## cubic Na3OCl (110)/cubic TiCoSb (110) heterointerface
ML-r2SCAN+rVV10 with HSE06 band edges results
VBM of Na3OCl relative to TiCoSb: -2.37 eV